These calculated values have been blurred a little, so none is exact.

Modelling the interface of Si on Si0.75Ge0.25(001) (remark: the alloy is an ordered stand-in) with approximate r2SCAN, one finds that the ΔE_v (Si relative to Si0.75Ge0.25) is 0.0 eV.
Checked the approximate HSE06 ΔE_v (In0.25Ga0.75N relative to GaN) for the interface of In0.25Ga0.75N on GaN(0001) and got 0.26 eV.
Approximate r2SCAN predicts the ΔE_v (In0.5Al0.5As relative to In0.5Ga0.5As) for the In0.5Al0.5As-on-In0.5Ga0.5As(001) heterointerface to be about -0.2 eV.
Question: For the Si0.5Ge0.5/Si(001) interface (remark: the alloy is an ordered stand-in), what is the ΔE_v (Si0.5Ge0.5 relative to Si) in approximate HSE06? Answer: 0.5 eV.
Here the ΔE_v (GaAs relative to Ge) for the GaAs/Ge(110) interface is given by approximate HSE06 as about -0.7 eV.
The entry for the InAs-on-GaSb(001) heterointerface records the approximate HSE06 ΔE_v (InAs relative to GaSb) as -0.36 eV.
The approximate HSE06 value of the ΔE_v (Ge relative to Si) for the interface of Ge on Si(001) is about 1.0 eV.
The approximate HSE06 result for the ΔE_v (Si0.5Ge0.5 relative to Ge) of the Si0.5Ge0.5/Ge(001) interface (remark: the alloy is an ordered stand-in) is about -0.12 eV.
The short answer is that the approximate r2SCAN ΔE_v (GaP relative to Si) for the GaP/Si(001) interface is -0.75 eV.
Entry for the interface of In0.5Ga0.5P on GaAs(001): approximate HSE06 ΔE_v (In0.5Ga0.5P relative to GaAs) = -0.08 eV.
For the Al0.5Ga0.5As-on-GaAs(001) heterointerface, approximate r2SCAN gives the ΔE_v (Al0.5Ga0.5As relative to GaAs) as about -0.2 eV.
The approximate HSE06 ΔE_v (AlN relative to GaN) for the AlN-on-GaN(0001) heterointerface is -0.48 eV.
The approximate HSE06 value of the ΔE_v (Si0.5Ge0.5 relative to Ge) for the Si0.5Ge0.5/Ge(001) interface (remark: the alloy is an ordered stand-in) is about 0.0 eV.
For the In0.5Al0.5As-on-InP(001) heterointerface, we find the approximate r2SCAN ΔE_v (In0.5Al0.5As relative to InP) to be 0.3 eV.
The table lists the approximate HSE06 ΔE_v (In0.5Al0.5As relative to In0.5Ga0.5As) for the In0.5Al0.5As-on-In0.5Ga0.5As(001) heterointerface as -0.39 eV.
